Estimated by a model fitted to DFT

According to ML-estimated r2SCAN+rVV10, LaCuO2(01-12) (R-3m) on a Ba3Nb2O8(01-12) (R-3m) substrate has a W_sep of 1.13 J m⁻². At the ML-estimated r2SCAN+rVV10 level, the MoSi2(101)/Al3Sc(111) interface (remark: this method has passed no lab check, and failed one on pairs that react) shows a W_sep of 2.76 J m⁻².